Surrogate-model predictions

With estimated HSE06, we obtain for the nearest-neighbour configuration of S substituting for O and the Li-on-Ge substitution in quartz-type GeO2 a pair binding energy at total charge -1 of 3.16 eV.
Calculations on a nearest-neighbor pair of Nb substituting for Hf and Ba in place of one Hf atom in polar orthorhombic HfO2 with surrogate HSE06 yield a binding energy (positive if they attract) (Ba_Hf(-2) + Nb_Hf(-2) → Ba_Hf–Nb_Hf(-4)) of -0.22 eV.
Calculations on Y migration by the vacancy mechanism in TaN (P-6m2) (WC-type, on N's site, paired with a vacancy of N) with surrogate r2SCAN yield a hopping barrier for long-range diffusion of 4.72 eV.
With estimated HSE06, we obtain for interstitial Mn and one N atom in an interstitial position on neighbouring sites in wurtzite GaN a complex binding energy with E_F at the conduction band's bottom of 1.16 eV.
With estimated HSE06, we obtain for substitutional lanthanum on the gallium sublattice next to yttrium substituting for indium in InGaZnO4 (P2/m) (an ordered alloy) a complex binding energy for total charge +2 of 0.12 eV.
With estimated r2SCAN, we obtain for the interstitial Pt atom in the +2 charge state in ZrO2 (tetragonal) a diffusion barrier of 2.3 eV.
With ML-predicted r2SCAN, we obtain for mobile interstitial Be in charge state 0 in BN (zinc-blende) a migration barrier of 1.34 eV.
With surrogate HSE06, we obtain for the Be_Ga-Mo_Ga pair in β-Ga2O3 (C2/m) a binding energy evaluated at the host's own trapped hole's level of 0.13 eV.
With ML-estimated HSE06, we obtain for a vacant O site beside Se replacing an O atom in Hf0.5Zr0.5O2 in hafnia's polar orthorhombic form, with Hf and Zr in alternate (001) planes a binding energy of the neutral pair of 0.59 eV.
Calculations on Sn on Au moving with a neighbouring V_Au in Au (fcc) with ML-estimated r2SCAN yield a migration barrier of 0.71 eV.
Calculations on the Ge_Sn-Ta_Sn complex in rutile SnO2 (P42/mnm) with ML-predicted HSE06 (remark: shallow levels aren't counted) yield a thermodynamic charge transition level (+2/+1) from the valence band of 0.05 eV.
With ML-HSE06, we obtain for Hf on W's site next to Hf on W's site in 2H-WSe2 a defect-pair binding energy for Hf_W(-1) + Hf_W(0) → Hf_W–Hf_W(-1) of 0.33 eV.